Machine-learning estimates, not calculations

When the hydrogen interstitial adjacent to the nitrogen interstitial (H_i–N_i) in anatase titanium dioxide (space group I41/amd) is calculated with surrogate HSE06, the binding energy for (H_i–N_i) (q = +6) from H_i (q = +1) + N_i (q = +5) (positive = bound) is -0.25 eV. We ran ML-HSE06 on tantalum at the hafnium position adjacent to tungsten at the hafnium position (TaHf–WHf) in HZO (HfZrO4) (space group Pc) (ordered mixed crystal) and found that its binding energy for (Ta_Hf–W_Hf) (q = -2) from Ta_Hf (q = 0) + W_Hf (q = -2) (positive = bound) is 0.46 eV. When Al on Ga's site next to Ca on In's site in InGaZnO4 (space group P2/m) (an ordered alloy) is calculated with ML-estimated HSE06, the binding energy for (Al_Ga–Ca_In) (q = +1) from Al_Ga (q = 0) + Ca_In (q = +1) (positive = bound) is 0.02 eV. We ran estimated HSE06 on manganese at the aluminum position adjacent to a missing aluminum atom (MnAl–VAl) in θ-aluminum oxide and found that its binding energy for (Mn_Al–V_Al) (q = 0) from Mn_Al (q = +1) + V_Al (q = -1) (positive = bound) is 1.16 eV. When Zr on Ga's site next to a vacancy of As in zinc-blende GaAs (space group F-43m) is calculated with ML-predicted HSE06, the binding energy for n-type limit, EF = Ec (positive = bound) is 1.15 eV. When aluminum at the zirconium position adjacent to the potassium interstitial (Al_Zr–K_i) in monoclinic zirconium dioxide (space group P21/c) is calculated with ML-estimated HSE06, the binding energy for neutral pair from neutral constituents (positive = bound) is 5.21 eV. We ran ML-HSE06 on B on Si's site next to interstitial Li in beta-Si3N4 (space group P63/m) and found that its binding energy for (B_Si–Li_i) (q = -2) from B_Si (q = -1) + Li_i (q = -1) (positive = bound) is -0.12 eV. When potassium at the silicon position adjacent to the oxygen self-interstitial (K_Si–O_i) in alpha-quartz silica (space group P3221) is calculated with ML-predicted HSE06, the binding energy for (K_Si–O_i) (q = -3) from K_Si (q = -3) + O_i (q = 0) (positive = bound) is 1.25 eV. When substitutional indium adjacent to substitutional zinc (InGe–ZnGe) in germanium (Ge) is calculated with ML-predicted HSE06, the binding energy for neutral pair from neutral constituents (positive = bound) is 0.06 eV. When fluorine at the nitrogen position adjacent to lanthanum at the silicon position (FN–LaSi) in sinoite (disilicon dinitride oxide) is calculated with surrogate HSE06, the binding energy for p-type limit, EF = Ev (positive = bound) is 0.87 eV. We ran estimated HSE06 on sodium at the zinc position adjacent to titanium at the zinc position (NaZn–TiZn) in cubic zinc sulphide and found that its binding energy for EF = Ev + Eg/2 (positive = bound) is 0.67 eV. We ran ML-predicted HSE06 on beryllium at the tin position adjacent to the nickel interstitial (Be_Sn–Ni_i) in cassiterite (tin dioxide) and found that its binding energy for (Be_Sn–Ni_i) (q = 0) from Be_Sn (q = -2) + Ni_i (q = +2) (positive = bound) is 3.29 eV. We ran estimated HSE06 on vanadium at the silicon position adjacent to the sodium interstitial in 4H-silicon carbide and found that its binding energy for EF = Ev + Eg/2 (positive = bound) is 0.53 eV. We ran ML-HSE06 on lutetium at the indium position adjacent to tungsten at the indium position (LuIn–WIn) in c-indium(III) oxide and found that its binding energy for (Lu_In–W_In) (q = +3) from Lu_In (q = 0) + W_In (q = +3) (positive = bound) is 0.1 eV. When boron at the gallium position adjacent to molybdenum at the gallium position (BGa–MoGa) in gallium nitride (GaN) is calculated with ML-HSE06, the binding energy for (B_Ga–Mo_Ga) (q = 0) from B_Ga (q = 0) + Mo_Ga (q = 0) (positive = bound) is 0.26 eV. We ran estimated HSE06 on scandium at the boron position adjacent to the vanadium interstitial in boron nitride (BN) (space group F-43m) and found that its binding energy for (Sc_B–vanadium_i) (q = +2) from Sc_B (q = 0) + vanadium_i (q = +2) (positive = bound) is 0.62 eV. We ran ML-estimated HSE06 on As on O's site next to N on O's site in β-Ga2O3 (space group C2/m) and found that its binding energy for (As_O–N_O) (q = -2) from As_O (q = -1) + N_O (q = -1) (positive = bound) is -0.26 eV. We ran ML-predicted HSE06 on zinc at the indium position adjacent to zirconium at the indium position (ZnIn–ZrIn) in indium phosphide (InP) and found that its binding energy for (Zn_In–Zr_In) (q = 0) from Zn_In (q = -1) + Zr_In (q = +1) (positive = bound) is 0.29 eV. When strontium at the zinc position adjacent to the oxygen self-interstitial (Sr_Zn–O_i) in zinc oxide (ZnO) is calculated with ML-HSE06, the binding energy for (Sr_Zn–O_i) (q = +2) from Sr_Zn (q = 0) + O_i (q = +2) (positive = bound) is 0.33 eV. When Cd on Al's site next to interstitial N in zinc-blende AlAs (space group F-43m) is calculated with ML-estimated HSE06, the binding energy for EF = Ev + Eg/2 (positive = bound) is -0.02 eV. We ran ML-estimated HSE06 on calcium at the molybdenum position adjacent to gallium at the molybdenum position (CaMo–GaMo) in 2H-molybdenum disulphide (space group P63/mmc) and found that its binding energy for (Ca_Mo–Ga_Mo) (q = -1) from Ca_Mo (q = 0) + Ga_Mo (q = -1) (positive = bound) is 0.99 eV. We ran ML-estimated HSE06 on Be on Cd's site next to In on Cd's site in zinc-blende CdTe (space group F-43m) and found that its binding energy for neutral pair from neutral constituents (positive = bound) is 0.07 eV. We ran ML-HSE06 on lanthanum at the strontium position adjacent to rhenium at the titanium position (LaSr–ReTi) in tetragonal STO and found that its binding energy for Fermi level at the host's own trapped hole's level (positive = bound) is -0.12 eV. We ran estimated HSE06 on Al on Y's site next to Ga on Y's site in cubic Y2O3 (space group Ia-3) and found that its binding energy for neutral pair from neutral constituents (positive = bound) is 0.45 eV.